These calculated values have been blurred a little, so none is exact.

Result for Ge replacing Si neighboring S replacing O (Ge_Si–S_O) in α-quartz SiO2, approximate HSE level, transition level ε(1-/0) measured from the VBM: 7.06 eV.
The approximate r²SCAN+rVV10 number for the work of separation (WoS) of P4/nmm ZrSiS(001) on P63/mmc TaS2(0001) is 0.82 J/m2.
The approximate r²SCAN number for the mean segregation energy ΔE_seg per point defect of a Σ5(310) copper grain boundary with co-segregated interstitial sulfur (site 1) and interstitial oxygen (site 2) is -1.57 eV.
[approximate r²SCAN] The rigid work of separation for crystalline Mo on amorphous HfSiO4 with 7 O/nm² between them (remark: a learned potential made the glass) is about 1.36 J/m2.
Applied to Mg replacing Hf neighboring Y replacing Hf (Mg_Hf–Y_Hf) in ferroelectric orthorhombic HfO2, approximate r²SCAN gives the transition level ε(3-/1-) measured from the VBM as about 0.61 eV.
Next is S substituting for Ge or Si at the Si0.75Ge0.25/Si(001) heterointerface (1.69×10¹⁴ per cm²) (remark: the alloy is an ordered stand-in), where approximate r²SCAN puts the segregation energy from bulk Si0.75Ge0.25 at about 0.00 eV.
The approximate HSE06 with spin–orbit coupling value of the valence band offset ΔEv (positive if lower in the second layer) for Zn0.5625Cd0.4375S/GaP0.5625Sb0.4375 on GaAs(110) is -1.83 eV.
The ΔEm for migration in the (0 0 1) plane that approximate r²SCAN assigns to migration of the P_As–V_As pair in ordered zinc blende InGaAs2 (+1 charge state) is about 2.69 eV.
Note that the approximate HSE transition level ε(0/1+) measured down from the CBM for C on a lattice site neighboring Te on a lattice site (C_Si–Te_Si) in Si is about 0.8 eV.
For C replacing O (C_O) in β-Ga2O3 (remark: C_O(+5) may not be converged), the transition level ε(4+/5+) measured from the VBM at the approximate r²SCAN level of theory is about 0.19 eV.
For Ga in the Cu matrix (T = 550 K), the segregation energy at the most favorable site at the approximate r²SCAN level of theory is about -0.52 eV.
